Estimates, from a fitted model

# ML-estimated enthalpy of formation from the elements [eV/atom]; ML-estimated nanoindentation hardness [GPa]
K2AlBr5 = -1.8, 0.45
intermetallic In2Os = 0.01, 4.3
C2NCl4 = -0.01, 0.9
AgLa2 = -0.18, 1.2
GeAs4S7 = -0.21, 0.77
beryllium arsenide BeAs2 = -0.25, 6.7
strontium nickel niobium oxide SrNiNb2O7 = -2.7, 7.6
Sr(AlH4)2 = -0.24, 3.6
I2O7 = -0.14, 3.0
rubidium scandium bismuth bromide Rb9ScBi6Br30 = -1.4, 0.57
CoCl3 = -0.9, 1.8
intermetallic Fe2Pt = -0.15, 2.9
tin hydride SnH = 0.15, 1.9
TlCd3As2Cl3 = -0.73, 1.3
platinum bromide PtBr5 (No. 12) = -0.34, 0.9
molybdenum boride Mo5B3 (No. 140) = -0.39, 22
SSiO = -2.0, 5.3
copper zirconium oxide CuZrO3 (No. 15) = -2.6, 8
potassium strontium nitride KSrN (No. 62) = -0.35, 2.4
sodium zirconium oxide Na2Zr6O13 (No. 12) = -3.5, 10
Ba3Cr0.06Mo0.94NbO8.5 = -2.9, 4.3
sodium aluminum nitride Na3AlN2 = -0.61, 4.7
MgTiFeO4F (No. 15) = -2.8, 7.0
hafnium silicide Hf5Si3 = -0.8, 12